Learned estimates of DFT results for materials that may not exist (not first-principles results)

With ML-r²SCAN, we obtain for Sc9Ga3Fe2Pt4 (space group P4/mmm) a plasma energy ħω_p of 3.7 eV.

With ML-r²SCAN, we obtain for H3Ni15Pd3Pt4Zn13 (space group Pm, No. 6) a plasma energy ħω_p of 3.7 eV.

Calculations on intermetallic Ta5Ti4Zn (space group P4/mmm, No. 123) with ML-r²SCAN yield a plasma energy ħω_p of 4.0 eV.

Calculations on NbMoBe4 (space group P4/mbm) with ML-r²SCAN yield a plasma energy ħω_p of 3.9 eV.

With ML-r²SCAN, we obtain for Cu2GePd3 (space group R3m, No. 160) a plasma energy ħω_p of 5.7 eV.

Calculations on the hafnium telluride Hf2Te11 (space group Amm2, No. 38) with ML-r2SCAN+rVV10 yield a plasma energy ħω_p of 1.3 eV.

With ML-r²SCAN, we obtain for Fe3In4N3Ni9Zn (space group Pm-3m, No. 221) a plasma energy ħω_p of 2.5 eV.

Calculations on the lanthanum rhodium carbide La2Rh3C2 (space group C2/m, No. 12) with ML-r²SCAN yield a plasma energy ħω_p of 3.2 eV.

Calculations on C3Cl4Y10 (space group I4/mmm, No. 139) with ML-r2SCAN+rVV10 yield a plasma energy ħω_p of 2.7 eV.

Calculations on Ni2ThSb (space group P63/mmc) with ML-r²SCAN yield a plasma energy ħω_p of 3.3 eV.

Calculations on intermetallic TaMnRh (space group P4mm, No. 99) with ML-r²SCAN yield a plasma energy ħω_p of 3.3 eV.

With ML-r²SCAN, we obtain for intermetallic CuScSn (space group I4/mmm, No. 139) a plasma energy ħω_p of 3.4 eV.

With ML-r²SCAN, we obtain for Ge4RhSi3Y2 (space group P-4m2, No. 115) a plasma energy ħω_p of 4.4 eV.

Calculations on NaLi2PbSn (space group P21/c) with ML-r²SCAN yield a plasma energy ħω_p of 3.7 eV.

With ML-r²SCAN, we obtain for intermetallic La6Ga2Bi (space group Immm, No. 71) a plasma energy ħω_p of 1.5 eV.

With ML-r²SCAN, we obtain for intermetallic Pd2CuIn (space group P63/mmc, No. 194) a plasma energy ħω_p of 6.8 eV.